ML estimates.

With ML-r²SCAN+U+rVV10, we obtain for InUKCl4 in #11 a separation between the lowest conduction band and the next one of the same spin of 0.06 eV.